Calculated results with some random noise added

Formula, Space group, System, Theory, Remark, Result
silicon, -, interstitial C next to interstitial F, approximate HSE06, -, pair binding energy at total charge -1 2.1 eV
monoclinic Ga2O3, -, Mg_Ga-V_O pair, approximate HSE06, -, pair binding energy (Mg_Ga(-1) + v_O(0) → Mg_Ga–v_O(-1)) 0.19 eV
ferroelectric orthorhombic HfO2, -, one N atom in place of a host O atom as a nearest neighbour of the Al-on-Hf substitution, approximate HSE06, -, E_B (neutral) 1.61 eV
bixbyite In2O3, -, Ge on In's site next to N on O's site, approximate HSE06, the host may rearrange around Ge_In–N_O(+5); Ge_In–N_O(+5) may not be converged; N_O(+5) may not be converged, binding energy with the Fermi level at the host's own trapped hole's level -0.98 eV
CuAu-type InGaAs2, -, "Sn on In's site next to a vacancy of As, an ordered alloy", approximate HSE06, -, defect-pair binding energy for Sn_In(+1) + v_As(+1) → Sn_In–v_As(+2) 0.16 eV
wurtzite ZnO, -, nearest-neighbour pair of the Na_Zn substitutional defect and one Si atom in place of a host Zn atom, approximate HSE06, a level of Na_Zn may be missing, pair binding energy (Na_Zn(-1) + Si_Zn(+2) → Na_Zn–Si_Zn(+1)) 1.22 eV
α-Al2O3, -, Ca on Al's site next to Y on Al's site, approximate HSE06, -, binding energy evaluated at the valence band's top -0.45 eV
orthorhombic Si2N2O, -, complex of the O vacancy and a vacant O site, approximate HSE06, -, complex binding energy for total charge +2 0.15 eV
cuprite Cu2O, -, one Cl atom in place of a host O atom as a nearest neighbour of the Cl_O substitutional defect, approximate HSE06, -, energy released by the reaction Cl_O(+1) + Cl_O(+1) → Cl_O–Cl_O(+2) -0.22 eV
tetragonal SrTiO3, -, F_O-La_Sr complex, approximate HSE06, "sensitive to the host's soft mode; the perfect host can distort, which the reference lacks", binding energy (positive if they attract) (between neutral defects) -0.17 eV
diamond, -, O replacing a C atom paired with substitutional S on the C sublattice, approximate HSE06, O_C–S_C(0) has rearranged away from the named sites, neutral binding energy 6.01 eV
wurtzite GaN, -, complex of manganese substituting for gallium and a vacant nitrogen site, approximate HSE06, -, binding energy (positive if they attract) (Mn_Ga(+1) + v_N(+1) → Mn_Ga–v_N(+2)) 0.34 eV
zinc-blende GaP, F-43m, O_P-Te_P pair, approximate HSE06, the host may rearrange around O_P–Te_P(0), binding energy when E_F lies at the conduction band's bottom 1.02 eV
HfZrO4, Pc, "C_O-V_O complex, an ordered alloy", approximate HSE06, -, neutral binding energy 3.58 eV
fluorite CaF2, -, Y at a site normally held by Ca adjacent to Y substituting for Ca, approximate HSE06, the host may rearrange around Y_Ca–Y_Ca(0); the host may rearrange around Y_Ca(-1), binding energy (positive if they attract) (Y_Ca(-1) + Y_Ca(+1) → Y_Ca–Y_Ca(0)) 0.88 eV
4H-SiC, -, As on Si's site next to a vacancy of C, approximate HSE06, -, binding energy of the +2 complex 1.07 eV
h-BN, P63/mmc, nearest-neighbor pair of a B vacancy and Mg at a B site, approximate HSE06, Mg_B–v_B(-2) may not be converged; Mg_B–v_B can rearrange into a lower defect; v_B can rearrange into a lower defect, defect-pair binding energy for Mg_B(-1) + v_B(-1) → Mg_B–v_B(-2) 2.15 eV
α-quartz SiO2, -, 1NN complex of substitutional Zr on the Si site with the C-on-O substitution, approximate HSE06, -, "energy lowering upon pairing, C_O(0) + Zr_Si(0) → C_O–Zr_Si(0) -0.56 eV"
bulk 2H-MoS2, -, C_S-Ti_Mo complex, approximate HSE06, -, equilibrium binding energy at mid-gap 0.15 eV
monoclinic ZrO2, -, Y on the Zr sublattice directly beside Ti at a site normally held by Zr, approximate HSE06, -, binding energy (positive if they attract) (Ti_Zr(-1) + Y_Zr(-1) → Ti_Zr–Y_Zr(-2)) -0.01 eV
zinc-blende AlAs, -, one C atom in place of a host As atom as a nearest neighbour of the C-on-As substitution, approximate HSE06, -, binding energy of the complex formed via C_As(-1) + C_As(-1) → C_As–C_As(-2) -0.54 eV
rutile SnO2, -, Ga-on-Sn substitution in the first coordination shell of one Ta atom in place of a host Sn atom, approximate HSE06, -, binding energy (positive if they attract) (Fermi level at mid-gap) 0.55 eV
cubic Y2O3, -, F on O's site next to Hf on Y's site, approximate HSE06, -, binding energy (positive if they attract) (F_O(+1) + Hf_Y(+1) → F_O–Hf_Y(+2)) -0.26 eV
bulk 2H-WSe2, -, 1NN complex of one Nb atom in place of a host W atom with P occupying one Se site, approximate HSE06, -, equilibrium binding energy at the valence band's top 0.06 eV
zinc-blende InP, -, P vacancy beside Se at a P site, approximate HSE06, -, defect-pair binding energy for Se_P(+1) + v_P(+1) → Se_P–v_P(+2) 0.16 eV
fluorite CeO2, -, vacant oxygen site beside scandium in place of one cerium atom, approximate HSE06, -, charge-conserving binding energy for Sc_Ce(-1) + v_O(+2) → Sc_Ce–v_O(+1) 0.75 eV
zinc-blende SiGe, -, "nearest-neighbor pair of a missing Si atom and As at a Si site, an ordered alloy", approximate HSE06, As_Si–v_Si(+1) can rearrange into a lower defect, binding energy of the complex formed via As_Si(+1) + v_Si(0) → As_Si–v_Si(+1) 0.02 eV
β-Si3N4, -, "complex of substitutional oxygen on the nitrogen sublattice and an extra, interstitial oxygen atom", approximate HSE06, the host may rearrange around O_N(-1); the host may rearrange around O_i(-2), binding energy (positive if they attract) (O_N(-1) + O_i(-2) → O_N–O_i(-3)) 0.35 eV
wurtzite AlN, P63mc, substitutional lithium on the aluminum sublattice paired with a lithium atom occupying an aluminum site, approximate HSE06, Li_Al–Li_Al can rearrange into a lower defect, stabilization energy of the pair in Li_Al(-1) + Li_Al(-1) → Li_Al–Li_Al(-2) -0.16 eV
bulk 2H-WS2, -, O on S's site next to Re on W's site, approximate HSE06, the donor level of Re_W is probably too deep, fixed-charge binding energy (q = +1) -0.15 eV
zinc-blende GaAs, F-43m, As_Ga-C_As pair, approximate HSE06, -, binding energy (attraction positive) for As_Ga(0) + C_As(-1) → As_Ga–C_As(-1) 0.5 eV
InGaZnO4, P2/m, "Al on Zn's site next to Sn on Ga's site, an ordered alloy", approximate HSE06, -, Fermi-level-dependent binding energy at mid-gap -0.08 eV